Machine-learning estimates, not calculations

{"formula": "oP10-CrB4 (001)/orthorhombic KO (111) junction", "xc": "estimated r²SCAN+rVV10", "remark": "this method failed a lab check: work of separation", "work of separation per unit area [J m-2]": 0.59}
{"formula": "orthorhombic Cu3Sn (001)/hexagonal Ti (10-10) junction", "xc": "estimated r²SCAN+rVV10", "work of separation per unit area [J m-2]": 3.25}
{"formula": "Mo(110) on BaF2(110) (fluorite structure)", "xc": "estimated r²SCAN+rVV10", "remark": "this method failed a lab check: a work of adhesion's change between two substrates", "interface separation energy [J m-2]": 0.53}
{"formula": "cubic Ge (110)/tetragonal InGaP2 (112) [zincblende (110)] junction", "xc": "estimated r²SCAN+rVV10", "work of separation per unit area [J m-2]": 2.12}
{"formula": "cubic Sc3InN (100)/tetragonal NbP (001) junction", "xc": "estimated r²SCAN+rVV10", "work of separation per unit area [J m-2]": 3.14}
{"formula": "tetragonal Ba2CaWO6 (110)/pyrite-type PtAs2 (100) junction", "xc": "estimated r²SCAN+rVV10", "work of separation per unit area [J m-2]": 1.27}
{"formula": "RuAl (110)/bismite-type Bi2O3 (010) interface", "xc": "estimated r²SCAN+rVV10", "remark": "this method failed a lab check: a work of adhesion's change between two substrates", "interface separation energy [J m-2]": 1.18}
{"formula": "body-centered cubic Na (100)/tetragonal Hf3Te2 (001) junction", "xc": "estimated r²SCAN+rVV10", "work of separation per unit area [J m-2]": 0.5}
{"formula": "monoclinic ZrTe3 (001)/cubic HfW2 (100) junction", "xc": "estimated r²SCAN+rVV10", "work of separation per unit area [J m-2]": 2.33}
{"formula": "R-3m Sb(0001) on Pnnm OsSb2(010)", "xc": "estimated r²SCAN+rVV10", "remark": "this method failed a lab check: work of separation", "work of separation per unit area [J m-2]": 0.51}
{"formula": "Sr (001)/TaN-terminated TaN (0001) (ε-TaN type) interface", "xc": "estimated r²SCAN+rVV10", "remark": "this method has passed no lab check, and failed one on pairs that react", "interface separation energy [J m-2]": 2.48}
{"formula": "Im-3m Ta(110) on R-3m RbLuS2(10-14)", "xc": "estimated r²SCAN+rVV10", "remark": "this method failed a lab check: work of separation", "work of separation per unit area [J m-2]": 1.2}
{"formula": "cubic TaC (100)/zinc-blende AgI (110) junction", "xc": "estimated r²SCAN+rVV10", "remark": "this method failed a lab check: work of separation", "work of separation per unit area [J m-2]": 0.75}
{"formula": "trigonal Ti2O (0001)/cubic Ti2C (111) junction", "xc": "estimated r²SCAN+rVV10", "work of separation per unit area [J m-2]": 5.42}
{"formula": "trigonal CaMg2Sb2 (0001)/cubic TlBr (110) junction", "xc": "estimated r²SCAN+rVV10", "work of separation per unit area [J m-2]": 0.64}
{"formula": "cubic Ge (111)/hexagonal WSe2 (0001) junction", "xc": "estimated r²SCAN+rVV10", "work of separation per unit area [J m-2]": 0.41}
{"formula": "tetragonal Co2B (211)/orthorhombic HfSi2 (010) junction", "xc": "estimated r²SCAN+rVV10", "work of separation per unit area [J m-2]": 4.58}
{"formula": "orthorhombic IrSi (010)/calcium ferrite-type SrIn2O4 (100) junction", "xc": "estimated r²SCAN+rVV10", "remark": "this method failed a lab check: work of separation", "work of separation per unit area [J m-2]": 2.43}
{"formula": "P4/mmm NbIr(101) on Pm-3m ScRh3(111)", "xc": "estimated r²SCAN+rVV10", "work of separation per unit area [J m-2]": 4.96}
{"formula": "Cu(001) on LaAlO3(10−10) (rhombohedral perovskite structure)", "xc": "estimated r²SCAN+rVV10", "remark": "this method failed a lab check: a work of adhesion's change between two substrates", "interface separation energy [J m-2]": 1.01}
{"formula": "Fm-3m HfC(100) on P63/mmc Zr(10-11)", "xc": "estimated r²SCAN+rVV10", "work of separation per unit area [J m-2]": 3.23}
{"formula": "CuAu-I-type MnPt (001)/rhombohedral NaErS2 (10-14) junction", "xc": "estimated r²SCAN+rVV10", "remark": "this method failed a lab check: work of separation", "work of separation per unit area [J m-2]": 1.76}
{"formula": "hexagonal MnTe (0001)/cubic Ge (111) junction", "xc": "estimated r²SCAN+rVV10", "work of separation per unit area [J m-2]": 1.2}
{"formula": "body-centered cubic Ra (110)/cubic LaH2 (111) junction", "xc": "estimated r²SCAN+rVV10", "work of separation per unit area [J m-2]": 0.69}